Surrogate-model predictions

According to ML-r²SCAN+rVV10, the orthorhombic IrGe(011)/monoclinic Pd$_7$Se$_2$(001) interface has a work of separation per unit area of 2.52 J m-2. At the ML-r²SCAN+rVV10 level, Pt(111) on a Zr-terminated ZrB$_2$(0001) substrate (remark: this method has passed no lab check, and failed one on pairs that react) shows an interface separation energy of 6.05 J m-2. At the ML-r²SCAN+rVV10 level, I4/mmm Pa(110) on Pm-3m BaNbO3(100) shows a work of separation per unit area of 2.95 J m-2. According to ML-r²SCAN+rVV10, Fddd TiGe2(010) on R-3m Sb2Te3(0001) (remark: this method failed a lab check: work of separation) has a work of separation per unit area of 0.59 J m-2. According to ML-r²SCAN+rVV10, the hexagonal Nb$_4$AlC$_3$(0001)/orthorhombic SrSi$_6$N$_8$(110) interface (remark: this method failed a lab check: work of separation) has a work of separation per unit area of 3.73 J m-2. According to ML-r²SCAN+rVV10, the hexagonal Tc(0001)/hexagonal Mg(0001) interface has a work of separation per unit area of 2.75 J m-2. At the ML-r²SCAN+rVV10 level, the hexagonal Os(10$\bar{1}$0)/cubic ScAs(100) interface shows a work of separation per unit area of 2.99 J m-2. According to ML-r²SCAN+rVV10, the cubic Xe(111)/hexagonal BaAl$_2$O$_4$(0001) interface has a work of separation per unit area of 0.16 J m-2. According to ML-r²SCAN+rVV10, Ag(111) on GaPO4(01−12) (berlinite structure) (remark: this method failed a lab check: a work of adhesion's change between two substrates) has an interface separation energy of 0.39 J m-2. At the ML-r²SCAN+rVV10 level, the hexagonal Ti(10$\bar{1}$1)/hexagonal Ti$_5$Si$_3$(10$\bar{1}$0) interface shows a work of separation per unit area of 4.16 J m-2. According to ML-r²SCAN+rVV10, the orthorhombic PdGe(011)/cubic ScSb(100) interface has a work of separation per unit area of 1.16 J m-2. At the ML-r²SCAN+rVV10 level, C2/m Pt3Si(110) on Fd-3m Ge(100) (remark: this method failed a lab check: work of separation) shows a work of separation per unit area of 2.54 J m-2. According to ML-r²SCAN+rVV10, the orthorhombic BaH$_2$(100)/orthorhombic BiCuS$_2$(001) interface has a work of separation per unit area of 0.94 J m-2. According to ML-r²SCAN+rVV10, R-3m B(10-11) on R-3 ZnTiO3(0001) has a work of separation per unit area of 3.09 J m-2. According to ML-r²SCAN+rVV10, the cubic YRh$_2$(100)/orthorhombic Cu$_3$Al(001) interface has a work of separation per unit area of 3.19 J m-2. At the ML-r²SCAN+rVV10 level, the orthorhombic LaRh(001)/rhombohedral Sr$_2$NBr(0001) interface (remark: this method failed a lab check: work of separation) shows a work of separation per unit area of 0.6 J m-2. At the ML-r²SCAN+rVV10 level, the tetragonal TiH$_2$(101)/cubic SrTe(100) interface (remark: this method failed a lab check: work of separation) shows a work of separation per unit area of 0.55 J m-2. According to ML-r²SCAN+rVV10, Sc(0001) on Li3PO4(010) (lithiophosphate structure) (remark: this method failed a lab check: a work of adhesion's change between two substrates) has an interface separation energy of 0.9 J m-2. According to ML-r²SCAN+rVV10, the orthorhombic NiSi(001)/tetragonal Ni$_2$B(211) interface has a work of separation per unit area of 3.86 J m-2. At the ML-r²SCAN+rVV10 level, the cubic TiIr$_3$(110)/orthorhombic LaGaO$_3$(001) interface (remark: this method failed a lab check: work of separation) shows a work of separation per unit area of 2.56 J m-2. At the ML-r²SCAN+rVV10 level, the cubic NbC(100)/cubic V$_3$Sb(100) interface shows a work of separation per unit area of 2.87 J m-2. According to ML-r²SCAN+rVV10, the cubic TbTe(100)/rhombohedral B(11$\bar{2}$0) interface (remark: this method failed a lab check: work of separation) has a work of separation per unit area of 1.76 J m-2. At the ML-r²SCAN+rVV10 level, the cubic NiMnSb(100)/monoclinic Hf$_2$Te(001) interface shows a work of separation per unit area of 1.9 J m-2. According to ML-r²SCAN+rVV10, CoAl(110) on a Cu$_2$O(111) substrate (remark: this method failed a lab check: a work of adhesion's change between two substrates) has an interface separation energy of 2.4 J m-2. According to ML-r²SCAN+rVV10, the cubic Ta(100)/tetragonal LaSF(001) interface (remark: this method failed a lab check: work of separation) has a work of separation per unit area of 1.79 J m-2. At the ML-r²SCAN+rVV10 level, the cubic Ir(111)/hexagonal CdS(0001)B interface (remark: this method failed a lab check: work of separation) shows a work of separation per unit area of 2.16 J m-2. According to ML-r²SCAN+rVV10, the cubic NdHg(110)/tetragonal MnIr(110) interface has a work of separation per unit area of 2.93 J m-2. At the ML-r²SCAN+rVV10 level, P63/mmc Ti2GaN(0001) on P63/mmc Lu(10-10) shows a work of separation per unit area of 3.4 J m-2. According to ML-r²SCAN+rVV10, the cubic Si(111)/orthorhombic K$_2$PtS$_2$(011) interface has a work of separation per unit area of 0.82 J m-2. At the ML-r²SCAN+rVV10 level, the cubic NiAl(110)/orthorhombic BaTiO$_3$(100) interface (remark: this method failed a lab check: work of separation) shows a work of separation per unit area of 1.69 J m-2. According to ML-r²SCAN+rVV10, the tetragonal Fe$_2$B(101)/hexagonal Lu(10$\bar{1}$0) interface has a work of separation per unit area of 3.79 J m-2. At the ML-r²SCAN+rVV10 level, the orthorhombic SrRuO$_3$(010)/orthorhombic BaTiO$_3$(100) interface (remark: this method failed a lab check: work of separation) shows a work of separation per unit area of 3.01 J m-2.